Rough figures, taken from calculations and perturbed at random.

The approximate r2SCAN number for the intergranular segregation free energy of boron in rhodium at 700 K is about -1.1 eV.
The approximate r2SCAN value of the intergranular segregation free energy for hydrogen in nickel at 550 K is -0.31 eV.
The table lists the approximate r2SCAN intergranular segregation free energy for zinc in tungsten at 750 K as -1.01 eV.
Note on Co in Ru at 700 K: intergranular segregation free energy with approximate r2SCAN is -0.29 eV.
Within approximate r2SCAN, the intergranular segregation free energy for Cl in Ru at 400 K comes to about -1.8 eV.
